# Estimates from a network trained on simulations (not first-principles results)

Calculations on Ag64 Cr1 Zn7 in P3m1 with ML-r2SCAN yield an elastic constant (C12) of 84 GPa. Calculations on Y5Rh2Ga in I4/mcm with ML-r2SCAN yield a permittivity at 633 nm (ε1) of -3. Calculations on BaSrCr2O8 in R-3 with ML-r2SCAN yield an electron mass (in the ab plane) of 7 m_e. Calculations on Au1 Se4 V2 in Fd-3m with ML-r2SCAN yield an interband ε2 (5 eV) of 7.4.